These calculated values have been blurred a little, so none is exact.

Approximate DFT (r2SCAN) | the GaP/Si(001) heterojunction with C replacing an interfacial Si atom (1.69×10¹⁴ atoms/cm²) | segregation energy (from the interior of Si) | about -0.35 eV
For the segregation energy (from the interior of Al0.25Ga0.75N) of Si substituting for Al or Ga at the Al0.25Ga0.75N/GaN(0001) interface (2.85×10¹⁴ atoms/cm²), approximate DFT (r2SCAN) yields about 0.0 eV.
For reference, the approximate DFT (r2SCAN) segregation energy (from the interior of Si) for the Si0.5Ge0.5/Si(001) heterojunction with In on an interfacial Ge or Si site (1.69×10¹⁴ atoms/cm²) (remark: the alloy is an ordered stand-in) is about -0.26 eV.
Next is the Si0.5Ge0.5/Si(001) heterojunction with S on an interfacial Ge or Si site (0.84×10¹⁴ atoms/cm²) (remark: the alloy is an ordered stand-in), where approximate DFT (r2SCAN) puts the segregation energy (from the interior of Si) at 0.0 eV.
Checked the approximate DFT (r2SCAN) segregation energy (from the interior of Si0.5Ge0.5) for an interstitial F atom at the Si0.5Ge0.5-on-Si(111) interface (0.65×10¹⁴ atoms/cm²) (remark: the alloy is an ordered stand-in) and got about 0.12 eV.
Method: approximate DFT (r2SCAN); property: segregation energy (from the interior of Si); structure: the Si0.75Ge0.25/Si(001) heterojunction with Bi on an interfacial Ge or Si site (1.69×10¹⁴ atoms/cm²) (remark: the alloy is an ordered stand-in); value: -0.01 eV.
